Machine-learning estimates, not calculations

- monoclinic HfO2, Ta–Li complex (Ta_{Hf}–Li_{i}): ML-estimated hybrid DFT (HSE06) association energy for neutral defects (> 0 is attractive) 0.82 eV
- beta-SiC, Fe–O complex (Fe_{i}–O_{i}): estimated hybrid DFT (HSE06) association energy for Fe_{i}^+ + O_{i}^0 -> (Fe_{i}–O_{i})^+ (> 0 is attractive) 0.83 eV
- wurtzite AlN, Ca–N complex (Ca_{Al}–N_{i}): surrogate hybrid DFT (HSE06) association energy for neutral defects (> 0 is attractive) 2.25 eV